# Surrogate-model predictions (not calculations)

[ML-r²SCAN] S in Cu at 700 K: free energy change per solute atom on segregation from the bulk to grain boundaries = -0.96 eV
[ML-r2SCAN+rVV10] Ge7P16Sn [Pm], (110) face, from the bulk band edges: IP = 5.22 eV